Output of a DFT surrogate for real and hypothetical materials.

With ML-r2SCAN, we obtain for Y3ZrAl8 (P1) a bulk modulus B0 of 89 GPa.